{"formula": "Ca2ZnAs2", "sg": "Cmc21", "xc": "ML-r2SCAN+rVV10", "ΔEf [eV/atom]": -1.15}